According to ML-r2SCAN, KInF4 (Cmcm, No. 63) (temperature: 300) has a directionally averaged lattice thermal conductivity κ_l at room temperature for a monoisotopic composition (Peierls–Boltzmann equation, r2SCAN) of 1.5 W m-1 K-1.

At the ML-r2SCAN level, CuInUS3 (Cmcm, No. 63) (remark: without LO-TO splitting) shows a top zone-centre optical mode of 307 cm-1.

At the ML-r2SCAN level, the (1 0 0) surface plane of Bi2O3 (Cmc2_1, No. 36) shows an IP of 5.4 eV.

According to ML-r2SCAN+rVV10, Ba6RhP2Cl3 (P2, No. 3) has an electron band mass of 1.5 mₑ.